{"formula": "amorphous (HfO₂)₀.₄₆₉(ZrO₂)₀.₄₁₃(Bi₂O₃)₀.₁₁₇", "xc": "ML-r2SCAN+rVV10", "remark": "a learned potential made the glass", "material density [g/cc]": 7.87}
{"formula": "CsAuNpS₃", "sg": "Cmcm", "case": "V_S, in the growth environment that most promotes this defect", "xc": "ML-r2SCAN+rVV10 with HSE06 band edges", "remark": "further charges may be stable", "midgap formation energy [eV]": 1.60}